Learned estimates of DFT results

We ran ML-HSE06 hybrid DFT on a N dopant on an O site in orthorhombic La2(SeO3)3 (lanthanum selenite) (Pnma) (remark: further charges may be stable) and found that its (0/−) level relative to the valence band maximum is 1.92 eV. When the (01-12) surface of Zr3NbC4 (R-3m) is calculated with an ML model of the study of adsorption in HSE06 (starting from r2SCAN's structures), the adsorption energy E_ads of HCOO calculated with the HSE06 hybrid functional is -2.66 eV. We ran ML-r2SCAN+rVV10 with HSE06 band edges on a LiF(100)/InGaSb2(100) [zincblende (110)] junction and found that its valence band offset Ev(LiF) − Ev(InGaSb2) is -5.35 eV. We ran ML-r2SCAN+rVV10 with HSE06 band edges on a Sb dopant on a Ge site in monoclinic Ba2InGeN (P2_1/c) (in the growth that favours it most) (remark: further charges may be stable) and found that its formation energy ΔEf with the Fermi level at the center of the bandgap is 0.27 eV. When largely disordered HfIr on top of a-Al2O3, with 2 O/nm² at the interface is calculated with ML-r2SCAN meta-GGA (remark: a learned potential made the glass), the unrelaxed W_sep is 3.81 J m⁻². We ran ML-HSE06 hybrid DFT on tetragonal MoO3 (molybdenum(VI) oxide) (I4_1/a) and found that its clamped-ion dielectric permittivity ε(∞) is 4.51. We ran ML-r2SCAN meta-GGA on a CaSi/GaAs(110) Schottky junction and found that its interfacial energy is -0.55 J m⁻². When a Mo2N/CdZnTe2(001) Schottky junction is calculated with ML-r2SCAN meta-GGA, the interfacial energy is 1.05 J m⁻². When CaAg4F6 (P1) is calculated with ML-r2SCAN meta-GGA, the K0 is 60 GPa. We ran ML-r2SCAN meta-GGA on trigonal Hf2Nb2Si3 (P-3) and found that its electron-phonon resistivity at 300 K is 48 μΩ·cm. We ran ML-r2SCAN+rVV10 on tetragonal Sr2NiCuAl2 (P4/mmm) and found that its plasma energy ħω_p is 4.05 eV. We ran ML-HSE06 hybrid DFT on a N dopant on an O site in tetragonal BaWO4 (barium tungstate) (I4_1/a) (remark: further charges may be stable) and found that its (0/−) level relative to the valence band maximum is 2.67 eV.